Estimates, from a fitted model

ML-estimated highest Γ-point phonon frequency [cm⁻¹]:
FeBi3O6 | 649
BaTb2O4 (Pnma, no. 62) | 582
AgSb(PSe3)2 | 452
HgIn2O4 (Fd-3m, no. 227) | 616
Y0.6Dy0.4O0.7H1.6 | 1483
CaIn2Se4 | 244
Sb2Te2.78Se0.22 | 165
WO4 | 1140
Cu11O3 | 503
CeCrAsO6 | 806
GeIN | 918
Na2RhC2 | 1816
PrNiGe (I41md, no. 109) | 241
CdFe0.97Mn0.03O2 | 520
Ce0.62Sm0.38O1.8 | 554
LaO6PrRh2 | 639